Output of a DFT surrogate for materials that may not exist:

Q: What does ML-r2SCAN give for a dilute Ru dopant in Ni?
A: The enthalpy of solution from the pure element is 0.5 eV.